| Compound | Space group | Case | Theory | Remark | E_vac − E_VBM [eV] |
|---|---|---|---|---|---|
| monoclinic Ta3Al3V2O16 | P2_1/m | (010) face, from the bulk band edges | ML-HSE06 | - | 7.5 |
| orthorhombic SrAlCrO4 | Imma | (110) face, from the bulk band edges | ML-r²SCAN+U | - | 4.3 |
| rhombohedral LiNdTe2 | R-3m | (10-14) face, from the bulk band edges | ML-HSE06 | 4f levels left out | 5.1 |
| tetragonal CaGe3O8 | P4_2/m | (110) face, from the bulk band edges | ML-r²SCAN | - | 7.2 |
| tetragonal BiNbO4 | I4_1/amd | (110) face, from the bulk band edges | ML-HSE06 | - | 8.1 |
| Li5GaS4 | P21/m | (010) surface, from the bulk band edges | ML-HSE06 | - | 6.1 |
| cubic In2TaI6 | Fm-3m | (111) face, from the bulk band edges | ML-r²SCAN+rVV10 | - | 5.0 |
| monoclinic ThS2Cl2 | C2/m | (10-1) face, from the bulk band edges | ML-r²SCAN+rVV10 | - | 6.3 |
| triclinic La5Mg5Bi2Sb3O5 | P-1 | (010) face, from the bulk band edges | ML-HSE06 | - | 3.3 |
| Rb2PtCl6 | Fm-3m | (100) surface, from the bulk band edges | ML-HSE06 | - | 6.7 |
| hexagonal CsGaSiO4 | P6_3 | (20-21) face, from the bulk band edges | ML-HSE06 | - | 7.6 |
| orthorhombic NaScGeS4 | Pnma | (100) face, from the bulk band edges | ML-HSE06 | - | 6.2 |